| Formula | Symmetry | Functional | Shear modulus [GPa] |
|---|---|---|---|
| Pd₃CaBa | Cmcm | ML-r2SCAN+rVV10 | 22 |
| BiCs₃Se₄ | P2₁2₁2₁ | ML-r2SCAN+rVV10 | 6 |